Predictions of a model fitted to DFT for real and hypothetical materials:

crystal, space group, case, functional, remark, result
c-BN(001) with an YIr2 overlayer, -, -, ML-r²SCAN, -, interface energy 3.43 J/m²
Nb-W-Co compound NbWCo4, F-43m, (110) face, ML-r²SCAN, -, surface energy 2.90 J/m²
strontium iridium germanide Sr2Ir2Ge, C2/c, "neutral Ir vacancy, Ir-rich limit", ML-r²SCAN, -, formation energy 1.68 eV
Mg3Ag6Al2, P-1, -, ML-r²SCAN, -, plasma frequency 5.59 eV
crystalline Mo3Zn on amorphous HfO2, -, -, ML-r²SCAN, a learned potential made the glass, unrelaxed work of separation 2.22 J/m²
KTaxSb1−xO3 (x = 0.25)/SrxPb1−xSnO3 (x = 0.5) interface on a (001) NaNbO3 substrate, -, -, an ML model of a dielectric-dependent hybrid with spin–orbit coupling, this method failed a lab check, electron barrier from the first layer into the second 1.12 eV
Ag2MgSiSe4, I-42m, temperature: 300, ML-r²SCAN, -, mean lattice thermal conductivity with one isotope of each element at 300 K by the Boltzmann equation in r2SCAN 0.72 W/(m K)
Sr4BiAsO, I4mm, at 300 K, ML-r2SCAN+rVV10, -, isotopically pure lattice thermal conductivity 1.73 W/(m K)
Mg-Ti-In compound MgTiIn, F-43m, -, ML-r2SCAN+rVV10, -, formation energy -0.07 eV per atom
K4O(SO4), P2_1, -, ML-HSE06, -, predicted band gap 3.12 eV
Ag2ZnSiTe4, I-4, -, ML-r2SCAN+rVV10, -, mean lattice thermal conductivity with one isotope of each element at 300 K by the Boltzmann equation in r2SCAN 1.09 W/(m K)
HgSb2S, R3m, -, ML-HSE06, -, predicted band gap 0.17 eV
ML WSi2N4 supported on In(001), -, -, ML-r2SCAN+rVV10 with HSE06 band edges, this method failed a lab check, electron barrier 0.88 eV
Ga (elemental gallium), Fm-3m, dilute Mn impurity, ML-r²SCAN, -, heat of solution from its element -0.29 eV
niobium vanadium selenide NbV2Se4, C2/m, "(11-2) face, from the bulk band edges", ML-r²SCAN, -, ionization energy 4.84 eV
Na4B10O15(OH)4, C2/c, -, ML-r²SCAN, -, electron effective mass 0.63 electron masses
manganese iron silicide MnFeSi5, Imma, -, ML-r²SCAN, -, shear modulus 127 GPa
Mn2HfS6, P42/mnm, -, ML-r²SCAN, -, shear modulus 35.5 GPa
Ac-Cu-Bi compound AcCuBi2, P4/nmm, (001) face, ML-r2SCAN+rVV10, -, work function 4.45 eV
Li4B9S9, P-1, -, ML-HSE06+D3, -, predicted band gap 3.76 eV
Ca-La-Y compound Ca6La9Y25, Pmm2, -, ML-r²SCAN, -, plasma frequency 1.39 eV
R-3m RbDyO2(10-14) on F-43m GaAs(111)B, -, -, ML-r2SCAN+rVV10 with HSE06 band edges, 4f levels left out, valence offset (film less substrate) -2.42 eV
a-Si0.35Sn0.33Mg0.18Ge0.14O1.82, -, -, ML-r2SCAN+rVV10, a learned potential made the glass, Young's modulus 90 GPa
Fe3W(PO4)6, R3, -, ML-r2SCAN+U, -, plasma frequency 0.48 eV
zirconium hafnium oxide Zr3HfO8, I-42m, "neutral O vacancy, O-rich limit", ML-r²SCAN, -, formation energy 6.27 eV
MgOsO3, Pnma, (210) surface, ML-r²SCAN, -, surface energy 1.45 J/m²
Li(100) deposited on InPO4(010), -, -, ML-r2SCAN+rVV10, this method failed a lab check, work of separation 2.78 J/m²
TiSiO4 (titanium orthosilicate), P3_121, (01-12) face, ML-r²SCAN, -, surface energy 0.96 J/m²
Fm-3m LiCl(100) on I-42d SiO2(001), -, -, ML-r2SCAN+rVV10, this method failed a lab check, work of separation 1.09 J/m²
Sc2In2MoWO12, Pm, -, ML-r²SCAN, -, formation energy -2.56 eV per atom
Mn-Sc-Al compound Mn7Sc4Al5, P4mm, -, "ML-r2SCAN, quasi-harmonic to first order", -, mean linear thermal expansion at 300 K by r2SCAN 13.8 10⁻⁶/K
amorphous Co41B50P9, -, -, ML-r²SCAN, a learned potential made the glass, formation energy -0.04 eV/atom